Estimates for ideal, clean interfaces

{"compound": "F-43m LiZnP(110)/Fd-3m Lu2Ti2O7(110) junction", "method": "ML-estimated r²SCAN+rVV10", "work of separation [J/m²]": 0.7}
{"compound": "P4/mmm CoPt(101)/R-3m MgB9N(10-11) junction", "method": "ML-estimated r²SCAN+rVV10", "remark": "this method failed a lab check: work of separation", "work of separation [J/m²]": 3.59}
{"compound": "P4/mmm PdHg(101) on I41/amd MoB(001)", "method": "ML-estimated r²SCAN+rVV10", "work of separation [J/m²]": 2.6}
{"compound": "P-3m1 Ge2Sb2Te5(0001) on F-43m GaSb(111)A", "method": "ML-estimated r²SCAN+rVV10", "work of separation [J/m²]": 0.45}
{"compound": "Pnma Ru2Si(001)/Cmcm TiSi2(021) junction", "method": "ML-estimated r²SCAN+rVV10", "work of separation [J/m²]": 4.23}
{"compound": "Pm-3m BaMoO3(100)/Fm-3m KF(100) junction", "method": "ML-estimated r²SCAN+rVV10", "remark": "this method failed a lab check: work of separation", "work of separation [J/m²]": 1.02}
{"compound": "Pm-3n V3Ge(100) on R32 Ni3Se2(10-11)", "method": "ML-estimated r²SCAN+rVV10", "work of separation [J/m²]": 2.66}
{"compound": "Pm-3m FeRh(110)/Ibam Ba2ZnBi2(110) junction", "method": "ML-estimated r²SCAN+rVV10", "remark": "this method failed a lab check: work of separation", "work of separation [J/m²]": 1.23}
{"compound": "Pm-3m SmRh(110) on P-3m1 TiS2(0001)", "method": "ML-estimated r²SCAN+rVV10", "remark": "this method failed a lab check: work of separation", "work of separation [J/m²]": 1.95}
{"compound": "I4/mmm In(110)/Fd-3m MgIn2S4(100) junction", "method": "ML-estimated r²SCAN+rVV10", "remark": "this method failed a lab check: work of separation", "work of separation [J/m²]": 0.84}
{"compound": "Pbcn AlTaO4(010)/Pnma TlAgTe(001) junction", "method": "ML-estimated r²SCAN+rVV10", "work of separation [J/m²]": 0.67}
{"compound": "Fm-3m LaN(100)/P-4m2 AlInAs2(001) [zincblende (100)] junction", "method": "ML-estimated r²SCAN+rVV10", "work of separation [J/m²]": 1}